CaMnAl2O6 in #14 by ML-r2SCAN+U shifted to the HSE06 gap -> index of refraction along c at a wavelength of 589 nm 2.08
Y6P2TeS3 in #12 by ML-DFT-r2SCAN -> max. plasma freq. 3.95 eV
Fe3CoSb4 in #10 by ML-DFT-r2SCAN -> 633 nm reflectance 52.3 %
Be2Zn3Ni3S8 in #180 by ML-DFT-r2SCAN -> average LO phonon energy 35.8 meV